Surrogate-model predictions.

Within ML-r2SCAN+rVV10, Ga₈Se₇S₄O (space group C2/m) is found to have a minimum phonon thermal conductivity of 0.543 W m⁻¹ K⁻¹.
Within ML-r2SCAN with HSE06's shift, a-La₀.₆₄Mg₀.₂₁B₀.₁₅O₁.₄ (remark: a learned potential made the glass; this method failed a lab check) is found to have a n at 633 nm of 1.982.
MgSrSe₂ (space group P3m1) was studied in ML-r2SCAN shifted to the HSE06 gap, where its n(E ⊥ c) at 589 nm equals 2.25.
Within ML-r2SCAN+rVV10, MnSb₁₀Te₇ (space group P-3m1) is found to have a B/G ratio of 1.49.
Within ML-r²SCAN, Sc₃Si₆N₁₁ (space group P4bm) is found to have a max. phononic bandgap width of 59 cm-1.
Within ML-r²SCAN, In₂Ga₂IrRh₂ (space group I4mm) is found to have a minimum reflectance of the dip of 41.2 %.
Ga₂HfO₅ (space group Pnma) was studied in ML-HSE, where its refractive index (RI) equals 1.94.
NpVI₆ (space group C2/m) was studied in ML-r2SCAN+U+rVV10, where its maximum spin moment within an atomic sphere equals 3.23 μB.
MnMoC2O4Ge2H8 (space group P21/c) was studied in ML-r2SCAN+rVV10, where its magnetization equals 0.006 T.
BaRaPdSe₃ (space group C2/m) was studied in ML-r²SCAN, where its average volume per atom equals 30.6 Å^3/atom.
Within ML-HSE, Sr9Mg6Cd5S20 (space group R3m) is found to have a predicted direct gap E_g^dir of 2.79 eV.
Ni(001) on Li3PO4(010) (lithiophosphate structure) was studied in ML-r2SCAN+rVV10, where its interfacial separation equals 2.22 Å.